Estimates, from a fitted model

Columns: ML-estimated fundamental gap [eV]; ML-estimated volume per atom V₀ [Å³]; ML-estimated static dielectric constant
Ba2Ge0.45Si2.55O8, 6.14 15.24 8.2
Mg12Ge17(B4O29)2, 5.60 10.55 8.5
Ca12Sr6Te17Se, 3.38 33.1 10.7
RbLu7S11, 2.21 24.8 13.6
Cu0.59Mg0.41O, 1.41 9.84 11.8
GeK2S9Si3, 3.32 24.1 8.7
Sr2HfWO6, 1.15 13.21 19.5
Rb6Hf3PBr3Cl18, 3.87 30.2 8.6
Sr2CrRe0.96Os0.04O6, 0.17 11.96 21.1
RbInTe2, 1.88 36.9 9.8
LiEuAs, 0.87 22.9 17.1
Y0.15Sc0.85Ta2NO5, 2.68 11.58 38.9
Sm3AlO6, 5.63 13.95 14.9
Cs0.25K0.75BaB5O9, 4.18 12.69 6.3
Cs3Bi1.07Sb0.93Br9, 2.39 38.5 13.5
Cu0.5GePb1.75Se0.05S3.95, 1.55 23.5 32.8
Cd0.7Zn0.3O, 2.61 12.93 13.9
Al0.7In0.3As, 2.02 24.0 11.4
MoO2.7F0.3, 2.74 13.16 22.9
BaI4N2O5, 2.68 23.1 7.1
K0.9Ag0.1SnAs, 0.75 31.2 15.1
IrAlNbO6, 1.27 10.40 18.8
BeAg2SnSe4, 1.63 23.9 10.2
VZn2SbO6, 2.86 12.63 11.6